crystal & method & remark & electron barrier [eV] \\
\hline
MgAu(110) (Pm3̄m) contact to BeTe(110) (F4̄3m) & ML-r2SCAN+rVV10 with HSE06 band edges & this method failed a lab check & 1.45 \\